* In2AlN3 (P63mc, #186): ML-r²SCAN ε_elec from r2SCAN 6.32
* LiZn6Ga17Te32 (P-4, #81): ML-HSE06 E_f -0.50 eV per atom
* a-Si–Al–O–N (21.2 at.% Si, 15.3 at.% Al, 59.7 at.% O and 3.8 at.% N): ML-r²SCAN (remark: a learned potential made the glass) ΔE_form -2.84 eV per atom
* a-Sb24Si17S59: an ML model of a learned potential mass density (ρ) 2.91 g cm⁻³
* amorphous Ti59Al27B14: ML-r²SCAN (remark: a learned potential made the glass) mass density (ρ) 4.01 g cm⁻³
* Li2Ca8B20O36(B2O5)(OH)2 (P-1): ML-r²SCAN CBM effective mass 0.72 m_e
* cubic KH(100)/cubic PbTe(100) heterojunction: ML-r2SCAN+rVV10 with HSE06 band edges valence-band edge of KH above that of PbTe -1.44 eV
* cubic FeCo(110) on an orthorhombic Gd3NbO7(100) substrate: ML-r2SCAN+rVV10 (remark: this method failed a lab check) work of separation per unit area 1.29 J m-2